Surrogate-model predictions

Calculations on P63mc MoN(11-20) on R-3m Ba3P2O8(0001) with ML-predicted r²SCAN+rVV10 (remark: this method failed a lab check: work of separation) yield a work of separation of 1.29 J/m².
With ML-predicted r²SCAN+rVV10, we obtain for NbN (10-10) (P-6m2) on TlBiTe2 (10-14) (R-3m) (remark: this method failed a lab check: work of separation) a work of separation of 0.5 J/m².
With ML-predicted r²SCAN+rVV10, we obtain for I4/m Nb5Te4(100) on Fd-3m La2Zr2O7(110) (remark: this method failed a lab check: work of separation) a work of separation of 1 J/m².
Calculations on Pm-3m CoAl(110) on Pnma Ni2Si(100) with ML-predicted r²SCAN+rVV10 yield a work of separation of 3.78 J/m².
With ML-predicted r²SCAN+rVV10, we obtain for Fd-3m LuIr2(100) on R-3 MgTiO3(01-12) (remark: this method failed a lab check: work of separation) a work of separation of 2.35 J/m².
Calculations on InSb (110) (F-43m) on NaI (100) (Fm-3m) with ML-predicted r²SCAN+rVV10 yield a work of separation of 0.23 J/m².
With ML-predicted r²SCAN+rVV10, we obtain for YCu5 (10-10) (P6/mmm) on CoSn2 (101) (I4/mcm) a work of separation of 2.29 J/m².
Calculations on HoTl (111) (Pm-3m) on Nb3B2 (111) (P4/mbm) with ML-predicted r²SCAN+rVV10 yield a work of separation of 3.3 J/m².
Calculations on Th (110) (Fm-3m) on NbSe2 (0001) (P6_3/mmc) with ML-predicted r²SCAN+rVV10 yield a work of separation of 2.2 J/m².
With ML-predicted r²SCAN+rVV10, we obtain for P21/m MoTe2(001) on P42/mnm SnO2(101) (remark: this method failed a lab check: work of separation) a work of separation of 0.39 J/m².
With ML-predicted r²SCAN+rVV10, we obtain for P63/mmc Ti(0001) on P42/mnm TiO2(101) (remark: this method failed a lab check: work of separation) a work of separation of 3.77 J/m².
Calculations on Fm-3m Ni(111) on Fd-3m YRh2(100) with ML-predicted r²SCAN+rVV10 yield a work of separation of 3.4 J/m².
Calculations on NiMnSb (110) (F-43m) on PaIr3 (111) (Pm-3m) with ML-predicted r²SCAN+rVV10 yield a work of separation of 3.31 J/m².
With ML-predicted r²SCAN+rVV10, we obtain for NiGe (101) (Pnma) on PrH2 (111) (Fm-3m) a work of separation of 2.14 J/m².
With ML-predicted r²SCAN+rVV10, we obtain for RbAu (110) (Pm-3m) on ZnGa2Te4 (100) (I-4) a work of separation of 0.45 J/m².
Calculations on W (110) (Im-3m) on Nb3Pt (110) (Pm-3n) with ML-predicted r²SCAN+rVV10 yield a work of separation of 5.12 J/m².